Machine-learning estimates, not calculations

When Ni(111) on V2C(111) (ζ-Fe2N structure) is calculated with ML-r2SCAN+rVV10 (remark: this method has passed no lab check, and failed one on pairs that react), the work of separation W_sep is 3.93 J/m^2. When rhombohedral NaInS2(10-14) grown on cubic KCl(100) is calculated with ML-r2SCAN+rVV10, the work of separation W_sep is 0.27 J/m^2. We ran ML-r2SCAN+rVV10 on monoclinic TiO(001) grown on γ′-Cu3Al(100) and found that its work of separation W_sep is 2.19 J/m^2. We ran ML-r2SCAN+rVV10 on tetragonal Nb3B2(100) grown on wurtz-stannite Cu2HgSiS4(110) (remark: this method failed a lab check: work of separation) and found that its work of separation W_sep is 2.37 J/m^2. We ran ML-r2SCAN+rVV10 on orthorhombic YAlO3(100) grown on cubic Gd2O3(110) and found that its work of separation W_sep is 1.95 J/m^2. When hexagonal Mg(0001) grown on tetragonal BaCu2O2(001) is calculated with ML-r2SCAN+rVV10 (remark: this method failed a lab check: work of separation), the work of separation W_sep is 1.28 J/m^2. When Im-3m V(110) on Ima2 Sr2In2O5(100) is calculated with ML-r2SCAN+rVV10 (remark: this method failed a lab check: work of separation), the work of separation W_sep is 4.04 J/m^2. We ran ML-r2SCAN+rVV10 on β′-TaRu(101) grown on rhombohedral BaSnF6(01-12) (remark: this method failed a lab check: work of separation) and found that its work of separation W_sep is 2.22 J/m^2. We ran ML-r2SCAN+rVV10 on hexagonal WC(10-10) grown on orthorhombic NbB(010) and found that its work of separation W_sep is 5.37 J/m^2. When I-42d CdSnAs2(110) on Fd-3m C(110) is calculated with ML-r2SCAN+rVV10, the work of separation W_sep is 2.44 J/m^2. When cubic SrCl2(111) grown on cubic CoCr2O4(100) is calculated with ML-r2SCAN+rVV10, the work of separation W_sep is 1.04 J/m^2. When L21 Co2FeAl(110) grown on cubic Rb2O(111) is calculated with ML-r2SCAN+rVV10 (remark: this method failed a lab check: work of separation), the work of separation W_sep is 0.61 J/m^2. When cubic BaZrO3(100) grown on cubic CdSe(110) is calculated with ML-r2SCAN+rVV10, the work of separation W_sep is 0.66 J/m^2. We ran ML-r2SCAN+rVV10 on P-3m1 CaCd2Sb2(0001) on P63/mmc Na3Sb(0001) and found that its work of separation W_sep is 0.76 J/m^2. We ran ML-r2SCAN+rVV10 on bcc Nb(100) grown on tetragonal NiF2(100) (remark: this method failed a lab check: work of separation) and found that its work of separation W_sep is 1.3 J/m^2. When Fd-3m Si(100) on Fm-3m RbI(110) is calculated with ML-r2SCAN+rVV10, the work of separation W_sep is 0.37 J/m^2.